Values estimated by a neural network:

fcc rhodium (111) on a cubic carbon (110) substrate, coincidence cell 2
functional: ML-r²SCAN+rVV10
remark: this method failed a lab check
work of separation per unit area: 5.15 J/m²

rhombohedral cesium oxide (101̄4) on a cubic sodium fluoride (100) substrate
functional: ML-r²SCAN+rVV10
remark: this method failed a lab check
work of separation per unit area: 0.34 J/m²

trigonal lanthanum oxyselenide (011̄1) on a tetragonal germanium dioxide (110) substrate, coincidence cell 2
functional: ML-r²SCAN+rVV10
remark: this method failed a lab check
work of separation per unit area: 0.87 J/m²

cubic magnesium aluminate (100) on a rhombohedral RbLuSe₂ (0001) substrate
functional: ML-r²SCAN+rVV10
remark: this method failed a lab check
work of separation per unit area: 0.56 J/m²